{"compound": "orthorhombic B4 Ir1 Y1", "space_group": "Cmmm", "system": "(130) surface", "method": "ML-r2SCAN+rVV10", "surface formation energy [J/m^2]": 2.28}
{"compound": "OsMo7Se16", "space_group": "Cm", "system": "(110) surface, from the bulk band edges", "method": "ML-r2SCAN meta-GGA", "IP [eV]": 5.02}
{"compound": "monoclinic Ga2 O7 Ru1", "space_group": "P2_1/c", "method": "ML-HSEsol", "εs": 21.4}
{"compound": "CaCO3(10-14) on InP(110)", "method": "ML-r2SCAN+rVV10 with HSE06 band edges", "valence band step from InP to CaCO3 [eV]": -2.71}
{"compound": "tetragonal Si1 Ta1 Zr1", "space_group": "I4/mmm", "method": "ML-GGA-PBEsol", "elastic shear modulus [GPa]": 71}
{"compound": "monoclinic Ge1 Hf1 N6 Nb1 Ta1", "space_group": "P2_1/c", "method": "ML-r2SCAN meta-GGA", "predicted energy band gap [eV]": 0.97}
{"compound": "GdGeSi", "space_group": "Cmcm", "system": "(010) surface", "method": "an ML model of the study of adsorption in HSE06 (starting from r2SCAN's structures)", "Ead of S using HSE06 [eV]": -1.77}
{"compound": "monoclinic C6 F2 O10 Se10", "space_group": "P2_1/c", "system": "F_O + O_F antisite pair, charge: 0", "method": "ML-r2SCAN+rVV10", "formation energy of a close antisite pair [eV]": 1.00}
{"compound": "monoclinic Ir2 La6 Se3 Te1", "space_group": "C2/m", "method": "ML-r2SCAN meta-GGA", "intrinsic resistivity at 300 K [uOhm cm]": 110}
{"compound": "LaCu7O12", "space_group": "Im-3", "method": "ML-r2SCAN meta-GGA", "effective hole mass [m₀]": 1.33}
{"compound": "monoclinic K2Cu2C12O12·2H2O", "space_group": "P2_1/c", "method": "ML-r2SCAN+rVV10", "elastic shear modulus [GPa]": 13.3}
{"compound": "monolayer SnSe2 on NiSi2(110)", "method": "ML-r2SCAN+rVV10 with HSE06 band edges", "remark": "this method failed a lab check", "φBn [eV]": 0.12}